Machine-learning estimates, not calculations

## diamond cubic Si (Fd-3m), complex of one S atom in place of a host Si atom and the Co_i defect at nearest-neighbour separation
surrogate HSE06 results
binding energy (attraction positive) for S_Si(0) + Co_i(0) → S_Si–Co_i(0): 0.98 eV

## monoclinic HfO2, Cu interstitial and W on the Hf sublattice side by side
estimated HSE06 results
binding energy (attraction positive) for W_Hf(+2) + Cu_i(+2) → W_Hf–Cu_i(+4): -0.71 eV

## zinc-blende SiGe, substitutional As on the Si site adjacent to Ru at a site normally held by Ge, an ordered alloy
estimated HSE06 results
binding energy (positive if they attract) (As_Si(+1) + Ru_Ge(0) → As_Si–Ru_Ge(+1)): 0.51 eV

## wurtzite ZnO (P63mc), Li on Zn's site next to interstitial Mn
ML-estimated HSE06 results
binding energy (positive if they attract) (Li_Zn(-1) + Mn_i(+4) → Li_Zn–Mn_i(+3)): 2.98 eV

## zinc-blende ZnS (F-43m), interstitial Be next to interstitial Co
ML-estimated HSE06 results
neutral complex dissociation energy: 0.58 eV

## hexagonal GaN, substitutional Hf on the Ga site directly beside Mo occupying one Ga site
ML-predicted HSE06 results
binding energy associated with Hf_Ga(+1) + Mo_Ga(+2) → Hf_Ga–Mo_Ga(+3): -0.78 eV

## rutile GeO2 (P42/mnm), Mo_Ge-Sn_Ge pair
ML-estimated HSE06 results
complex binding energy for total charge +1: 0.04 eV

## germanium, sulfur on the germanium site next to a Fe_i interstitial
ML-estimated HSE06 results
pair binding energy for a Fermi level at mid-gap: 0.83 eV

## ZrSiO4 (I41/amd), F_O-Y_Si pair
surrogate HSE06 results
complex binding energy, F_O(+1) + Y_Si(+1) → F_O–Y_Si(+2): 0.67 eV

## bixbyite In2O3, complex of Ba in place of one In atom and P at an In site
ML-predicted HSE06 results
binding energy at E_F = the host's own trapped hole's level: 0.67 eV

## baddeleyite (ZrO2), nearest-neighbor pair of an extra, interstitial Mn atom and Mg substituting for Zr
ML-estimated HSE06 results
charge-conserving binding energy for Mg_Zr(-2) + Mn_i(+3) → Mg_Zr–Mn_i(+1): 2.35 eV

## InGaZnO4 (P2/m), Re on Ga's site next to interstitial Fe, an ordered alloy
ML-predicted HSE06 results
binding energy of the pair in charge state +1: 0.47 eV